Estimates from a network trained on simulations for possibly hypothetical materials (not simulated directly).

[ML-r2SCAN+U] HoLaV2O6 (P1, No. 1): minimum lattice thermal conductivity = 1.4 W/(m K)
[ML-DFT-r2SCAN] TiIr5 (Cmmm, No. 65) (remark: probably metallic, and in good metals electrons carry most of the heat): minimum lattice thermal conductivity = 1.1 W/(m K)
[ML-r2SCAN+rVV10] Mg5Te4Se (P3m1): minimum lattice thermal conductivity = 0.43 W/(m K)
[ML-DFT-r2SCAN] Ni4CuZr5 (P4/mmm, No. 123) (remark: probably metallic, and in good metals electrons carry most of the heat): minimum lattice thermal conductivity = 0.81 W/(m K)
[ML-DFT-r2SCAN] Ba2In3Ga4Si (P-4m2, No. 115) (remark: probably metallic, and in good metals electrons carry most of the heat): minimum lattice thermal conductivity = 0.49 W/(m K)
[ML-DFT-r2SCAN] Zr3PdIr2Au2Al (Amm2, No. 38) (remark: probably metallic, and in good metals electrons carry most of the heat): minimum lattice thermal conductivity = 0.75 W/(m K)
[ML-DFT-r2SCAN] Ti3In (Pmmn, No. 59) (remark: probably metallic, and in good metals electrons carry most of the heat): minimum lattice thermal conductivity = 0.9 W/(m K)
[ML-r2SCAN+U] BMnAsO6 (P42nm): minimum lattice thermal conductivity = 2.6 W/(m K)
[ML-DFT-r2SCAN] ZnMn3Pd8 (P3m1, No. 156) (remark: probably metallic, and in good metals electrons carry most of the heat): minimum lattice thermal conductivity = 0.8 W/(m K)
[ML-DFT-r2SCAN] Hf2PtAl6Ge4 (R-3m, No. 166) (remark: probably metallic, and in good metals electrons carry most of the heat): minimum lattice thermal conductivity = 0.8 W/(m K)
[ML-DFT-r2SCAN] ordered Hf0.25Zr0.75Zn (P4/mmm, No. 123) (remark: probably metallic, and in good metals electrons carry most of the heat): minimum lattice thermal conductivity = 0.80 W/(m K)
[ML-DFT-r2SCAN] Pd3Rh2Ge (Cmmm, No. 65) (remark: probably metallic, and in good metals electrons carry most of the heat): minimum lattice thermal conductivity = 0.9 W/(m K)
[ML-r2SCAN+U] Li2SnPdO8 (P2/m, No. 10): minimum lattice thermal conductivity = 1.4 W/(m K)
[ML-DFT-r2SCAN] TiNi4In3 (P4/mmm) (remark: probably metallic, and in good metals electrons carry most of the heat): minimum lattice thermal conductivity = 0.9 W/(m K)
[ML-r2SCAN+rVV10] TlYGeS4 (P21): minimum lattice thermal conductivity = 0.47 W/(m K)
[ML-DFT-r2SCAN] CaTiO3 (P-1, No. 2): minimum lattice thermal conductivity = 1.1 W/(m K)
[ML-DFT-r2SCAN] Ti3VAu2C2 (P3m1, No. 156) (remark: probably metallic, and in good metals electrons carry most of the heat): minimum lattice thermal conductivity = 1.1 W/(m K)
[ML-DFT-r2SCAN] Sc2MgTiPt (P4/mmm) (remark: probably metallic, and in good metals electrons carry most of the heat): minimum lattice thermal conductivity = 0.78 W/(m K)
[ML-r2SCAN+U] Bi2MnInO6 (C2/c, No. 15): minimum lattice thermal conductivity = 0.9 W/(m K)
[ML-DFT-r2SCAN] TiCrN (P-62m) (remark: probably metallic, and in good metals electrons carry most of the heat): minimum lattice thermal conductivity = 2.4 W/(m K)
[ML-DFT-r2SCAN] Ba2IrPtTi4 (Amm2, No. 38) (remark: probably metallic, and in good metals electrons carry most of the heat): minimum lattice thermal conductivity = 0.48 W/(m K)
[ML-r2SCAN+rVV10] S10H8Br2N2Pb (C2/c, No. 15): minimum lattice thermal conductivity = 0.46 W/(m K)
[ML-DFT-r2SCAN] GdTiSbO6 (P-31c, No. 163): minimum lattice thermal conductivity = 1.4 W/(m K)
[ML-r2SCAN+U+rVV10] Li3Ni2F7 (Cmc21): minimum lattice thermal conductivity = 1.5 W/(m K)